{"formula": "monoclinic Mn3Si4Ir12Ru", "sg": "C2/m", "xc": "ML-DFT (r2SCAN)", "cohesive energy [eV/atom]": 6.47}
{"formula": "tetragonal La-Ti-Fe compound LaTiFe2", "sg": "P4/mmm", "xc": "ML-DFT (r2SCAN)", "cohesive energy [eV/atom]": 4.38}
{"formula": "Ca2Cu2Ge3", "sg": "Cmcm", "xc": "ML-DFT (r2SCAN)", "cohesive energy [eV/atom]": 3.85}
{"formula": "TiB", "sg": "P4/mmm", "xc": "ML-DFT (r2SCAN)", "cohesive energy [eV/atom]": 6.26}
{"formula": "tetragonal lithium strontium tin telluride Li2SrSnTe4", "sg": "I-42m", "xc": "ML-r2SCAN+rVV10", "cohesive energy [eV/atom]": 3.35}
{"formula": "orthorhombic Rh5Si2B", "sg": "Pbam", "xc": "ML-DFT (r2SCAN)", "cohesive energy [eV/atom]": 5.96}
{"formula": "Cr5GaC2", "sg": "Amm2", "xc": "ML-DFT (r2SCAN)", "cohesive energy [eV/atom]": 4.41}
{"formula": "orthorhombic AuSb2P", "sg": "Pmm2", "xc": "ML-DFT (r2SCAN)", "cohesive energy [eV/atom]": 2.90}
{"formula": "tetragonal Hf-Zr-Pd compound Hf2ZrPd", "sg": "P4/mmm", "xc": "ML-DFT (r2SCAN)", "cohesive energy [eV/atom]": 6.01}
{"formula": "hexagonal Au-Rh-Nb compound AuRh3Nb2", "sg": "P63/mmc", "xc": "ML-DFT (r2SCAN)", "cohesive energy [eV/atom]": 5.79}
{"formula": "tetragonal Ca-Hf-Zn compound CaHfZn2", "sg": "P4/mmm", "xc": "ML-DFT (r2SCAN)", "cohesive energy [eV/atom]": 3.04}
{"formula": "tetragonal Al-Pd-Au compound AlPd12Au3", "sg": "P4/mmm", "xc": "ML-DFT (r2SCAN)", "cohesive energy [eV/atom]": 4.13}